Surrogate-model predictions

1. polar orthorhombic HfO2 in Pca21, Sn on Hf's site next to Zr on Hf's site: surrogate HSE06 binding energy for Sn_Hf(-2) + Zr_Hf(0) → Sn_Hf–Zr_Hf(-2) 0.07 eV
2. wurtzite GaN, Si_Ga-Li_i complex: surrogate HSE06 charge-neutral pair binding energy -0.5 eV
3. wurtzite AlN in P63mc, Mn-on-Al substitution and Zr at a site normally held by Al side by side: ML-HSE06 binding energy (positive if they attract) (Mn_Al(0) + Zr_Al(+1) → Mn_Al–Zr_Al(+1)) 0.22 eV
4. α-Al2O3, iron on the aluminum site next to nitrogen substituting for oxygen: ML-HSE06 pair binding energy for a Fermi level at the conduction band's bottom -1.04 eV